melt-quenched amorphous Ni0.49Ta0.39Si0.12
functional: ML-r2SCAN
remark: a learned potential made the glass
density: 12.58 g/cc

glassy silicon titanium oxynitride (Si0.88Ti0.12O0.494N1.004)
functional: ML-r2SCAN+rVV10
remark: a learned potential made the glass
density: 3.00 g/cc

glassy Si0.49Mg0.27Zr0.24O1.73
functional: ML-r2SCAN+rVV10
remark: a learned potential made the glass
density: 3.34 g/cc

glassy boron silicon oxynitride (B0.75Si0.25O1.285N0.227)
functional: ML-r2SCAN+rVV10
remark: a learned potential made the glass
density: 2.05 g/cc

glassy Se0.47Ge0.45Sb0.08
functional: ML-r2SCAN+rVV10
remark: a learned potential made the glass
density: 4.90 g/cc

amorphous As18Ga8Al43Se31
functional: ML-r2SCAN+rVV10
remark: a learned potential made the glass
density: 4.05 g/cc

melt-quenched amorphous Ta0.88Ag0.12
functional: ML-r2SCAN+rVV10
remark: a learned potential made the glass
density: 15.28 g/cc

glassy Ni0.52N0.33Mo0.15
functional: ML-r2SCAN
remark: a learned potential made the glass
density: 7.56 g/cc

melt-quenched amorphous Ti0.62Ta0.17W0.11Mo0.1
functional: ML-r2SCAN
remark: a learned potential made the glass
density: 8.77 g/cc

glassy La0.57W0.22Ti0.21O1.94
functional: ML-r2SCAN+rVV10
remark: a learned potential made the glass
density: 6.07 g/cc

glassy Te0.62Se0.18W0.17Ge0.03
functional: ML-r2SCAN+rVV10
remark: a learned potential made the glass
density: 6.05 g/cc

melt-quenched amorphous Fe0.63Co0.19W0.13B0.05
functional: ML-r2SCAN
remark: a learned potential made the glass
density: 9.84 g/cc